formula; space group; theory; mean sound speed [km/s]
Ca₄SnP₄; P4̄3n, #218; ML-r²SCAN+rVV10; 3.43